Estimates, from a fitted model

# ML-estimated Poisson's ratio; ML-estimated mean atomic volume [Å³ per atom]; ML-estimated Debye temperature [K]; ML-estimated melting point [kelvin]
ZrWNF = 0.31 12.64 382 2082
Ta0.036Al0.88Ni3.04C0.044 = 0.30 11.31 459 1519
ZrC0.9024N0.0576 = 0.19 13.12 698 3516
Hf0.06Ti0.94 = 0.32 17.88 367 1782
Zr6P = 0.29 21.3 285 1820
ScNb4Ge3 = 0.25 17.25 425 2187
MnIr5As = 0.30 14.35 313 1822
Ca2SiS4 = 0.29 24.0 346 1597
TiNbV2Si4Ge = 0.19 14.17 600 1918
Ba3Ti3ZnSeS9 = 0.28 23.3 277 1335
Zr4TiW4C = 0.30 17.39 301 2233
K2BiIrBr3Cl6 = 0.31 29.5 129 597
Ni3PtB2 = 0.34 9.75 394 1343
TiLi = 0.30 18.55 352 938
Ta0.97Nb0.03S0.98 (Fm-3m) = 0.29 16.05 311 2147
LuGe2 = 0.26 19.60 284 1446
Sr3Tb3RhO9 = 0.29 14.31 401 2239
Ba3Fe4TeO12 = 0.31 14.10 381 1651
CdFeSe3O8 = 0.27 14.28 294 925
Tl2Zn2S3 = 0.29 23.6 186 1022
ZnNi2Sb2S = 0.30 17.73 297 1118
OV2 = 0.28 10.82 583 2112
C0.98Si0.02 = 0.08 5.99 2049 2254
Eu2Mn3Ru2S13 = 0.27 18.90 309 1218